Q: What does ML-HSE06 hybrid DFT give for a niobium interstitial (Nb_i) in SnNbTaO6 [P-1, #2] (remark: further charges may be stable)?
A: The donor level (+1/0) above E_v is 2.40 eV.